ML-r2SCAN meta-GGA predicts that a-SiScON (35.9 at.% Si, 1.1 at.% Sc, 42.2 at.% O and 20.8 at.% N) (remark: a learned potential made the glass) has a ΔEf of -2.21 eV per atom.
ML-r2SCAN meta-GGA predicts that amorphous Sb69Y31 oxynitride with 36% N (remark: a learned potential made the glass) has a ΔEf of -1.65 eV per atom.
ML-r2SCAN meta-GGA predicts that amorphous tellurium tantalum oxide (Ta/(Te+Ta) = 0.34) (remark: a learned potential made the glass) has a ΔEf of -1.93 eV per atom.
ML-r2SCAN meta-GGA predicts that amorphous Si69Sr31 oxide (remark: a learned potential made the glass) has a ΔEf of -3.06 eV per atom.
ML-r²SCAN+D3 predicts that amorphous Ge16Te74Se10 (remark: a learned potential made the glass) has a ΔEf of 0.06 eV per atom.
ML-r2SCAN meta-GGA gives amorphous Si45Ti35La20 oxynitride with 20% N (remark: a learned potential made the glass) a ΔEf of -2.74 eV per atom.
ML-r2SCAN meta-GGA predicts that amorphous germanium tantalum oxide (Ta/(Ge+Ta) = 0.22) (remark: a learned potential made the glass) has a ΔEf of -2.32 eV per atom.
ML-r2SCAN meta-GGA predicts that amorphous aluminum magnesium titanium oxide (Mg/(Al+Mg+Ti) = 0.35, Ti/(Al+Mg+Ti) = 0.08) (remark: a learned potential made the glass) has a ΔEf of -3.04 eV per atom.
ML-r²SCAN+D3 gives a-Ge–Sb–Se (10 at.% Ge, 5 at.% Sb and 85 at.% Se) (remark: a learned potential made the glass) a ΔEf of -0.01 eV per atom.
ML-r²SCAN+D3 gives amorphous Ga22Sb6Se72 (remark: a learned potential made the glass) a ΔEf of -0.30 eV per atom.
ML-r2SCAN meta-GGA predicts that amorphous As67Y33 oxynitride with 23% N (remark: a learned potential made the glass) has a ΔEf of -2.13 eV per atom.
ML-r2SCAN meta-GGA gives amorphous Al40Si24Mg21La15 oxide (remark: a learned potential made the glass) a ΔEf of -3.15 eV per atom.